Within ML-r²SCAN, Ga-jadeite (NaGaSi$_{2}$O$_{6}$) is found to have a static dielectric constant of 7.9.